| Formula | Theory | Electron barrier [eV] |
|---|---|---|
| Re(0001)–CaF₂(110) interface | ML-r2SCAN+rVV10 with HSE06 band edges | 4.1 |